Estimated by a model fitted to DFT

Q: What does estimated r²SCAN+rVV10 give for the La(001)/TiSi2(010) (C54 type) interface (remark: this method has passed no lab check, and failed one on pairs that react)?
A: The reversible work per unit area to separate the interface into two free surfaces is 2.8 J m-2.

Task: estimate the estimated r²SCAN+rVV10 result for a Co2AlSi2(11-20) (P-3m1)/Ti3AlC(110) (Pm-3m) stack.
Answer: work per unit area to separate the interface into two free surfaces 3.8 J m-2